ML-r²SCAN+rVV10 with HSE06 band edges predicts that MgO (001) with a Pd (111) overlayer has an electron Schottky barrier of 4.13 eV.
ML-r²SCAN+rVV10 with HSE06 band edges predicts that CaWO4 (112) with a Cd (0001) overlayer has an electron Schottky barrier of 1.04 eV.
ML-r²SCAN+rVV10 with HSE06 band edges predicts that SnO2 (110) with a W (110) overlayer has an electron Schottky barrier of -0.35 eV.
ML-r²SCAN+rVV10 with HSE06 band edges predicts that La2SiO5 (−101) with a Ni (111) overlayer has an electron Schottky barrier of 2.85 eV.
ML-r²SCAN+rVV10 with HSE06 band edges predicts that ThO2 (111) with an Au (001) overlayer has an electron Schottky barrier of 3.19 eV.
ML-r²SCAN+rVV10 with HSE06 band edges gives ZrO2-terminated BaZrO3 (001) with an Ag (001) overlayer an electron Schottky barrier of 1.64 eV.
ML-r²SCAN+rVV10 with HSE06 band edges predicts that Cu(001) on CeO2(111) (fluorite structure) has an electron Schottky barrier of 0.80 eV.
ML-r²SCAN+rVV10 with HSE06 band edges gives LaGaO3 (100) with a Rh (111) overlayer an electron Schottky barrier of 2.41 eV.
ML-r²SCAN+rVV10 with HSE06 band edges gives CaF2 (111) with a Pb (111) overlayer an electron Schottky barrier of 3.60 eV.
ML-r²SCAN+rVV10 with HSE06 band edges gives Ir(001) on Bi2O3(−101) (bismite structure) an electron Schottky barrier of 1.79 eV.
ML-r²SCAN+rVV10 with HSE06 band edges gives Ta(110) on InTaO4(010) (wolframite structure) an electron Schottky barrier of 1.14 eV.
ML-r²SCAN+rVV10 with HSE06 band edges predicts that LaAlO3 (10−10) with a Ru (0001) overlayer has an electron Schottky barrier of 2.08 eV.
ML-r²SCAN+rVV10 with HSE06 band edges predicts that NaTaO3 (001) with a Sc (0001) overlayer has an electron Schottky barrier of -0.04 eV.
ML-r²SCAN+rVV10 with HSE06 band edges gives α-cristobalite-structured SiO2 (101) with a CuZn (110) overlayer an electron Schottky barrier of 3.99 eV.
ML-r²SCAN+rVV10 with HSE06 band edges predicts that LaInO3 (100) with a Pd (001) overlayer has an electron Schottky barrier of 2.00 eV.
ML-r²SCAN+rVV10 with HSE06 band edges predicts that InTaO4 (010) with an Al (001) overlayer has an electron Schottky barrier of 0.98 eV.
ML-r²SCAN+rVV10 with HSE06 band edges predicts that Ca(111) on HfGeO4(112) (scheelite structure) has an electron Schottky barrier of 1.95 eV.
ML-r²SCAN+rVV10 with HSE06 band edges gives Ti(0001) on YAlO3(001) (orthorhombic perovskite structure) an electron Schottky barrier of 2.54 eV.
ML-r²SCAN+rVV10 with HSE06 band edges gives La2SiO5 (100) with an In (101) overlayer an electron Schottky barrier of 2.25 eV.
ML-r²SCAN+rVV10 with HSE06 band edges gives LaGaO3 (120) with a RuAl (110) overlayer an electron Schottky barrier of 2.30 eV.
ML-r²SCAN+rVV10 with HSE06 band edges predicts that Y2Si2O7 (110) with a TiAl (101) overlayer has an electron Schottky barrier of 1.82 eV.
ML-r²SCAN+rVV10 with HSE06 band edges gives Li3PO4 (110) with a Cu3Au (111) overlayer an electron Schottky barrier of 4.86 eV.
ML-r²SCAN+rVV10 with HSE06 band edges gives Sc2O3 (110) with an Ag (001) overlayer an electron Schottky barrier of 2.45 eV.
ML-r²SCAN+rVV10 with HSE06 band edges predicts that CaF2 (110) with a Ti (0001) overlayer has an electron Schottky barrier of 2.59 eV.
ML-r²SCAN+rVV10 with HSE06 band edges predicts that BaO (110) with an Ir (111) overlayer has an electron Schottky barrier of 1.34 eV.
ML-r²SCAN+rVV10 with HSE06 band edges gives Au(111) on ZnGa2O4(001) (spinel structure) an electron Schottky barrier of 1.74 eV.
ML-r²SCAN+rVV10 with HSE06 band edges predicts that BaO-terminated BaSnO3 (001) with a RuAl (110) overlayer has an electron Schottky barrier of -0.43 eV.
ML-r²SCAN+rVV10 with HSE06 band edges predicts that LaInO3 (001) with a CuAu (101) overlayer has an electron Schottky barrier of 1.90 eV.
ML-r²SCAN+rVV10 with HSE06 band edges gives Os(0001) on ScPO4(100) (zircon structure) an electron Schottky barrier of 2.40 eV.
ML-r²SCAN+rVV10 with HSE06 band edges gives SnO (001) with a Fe (110) overlayer an electron Schottky barrier of -0.24 eV.
ML-r²SCAN+rVV10 with HSE06 band edges predicts that CdF2 (111) with a Ta (110) overlayer has an electron Schottky barrier of 0.19 eV.
ML-r²SCAN+rVV10 with HSE06 band edges predicts that ScPO4 (100) with a Pb (111) overlayer has an electron Schottky barrier of 1.73 eV.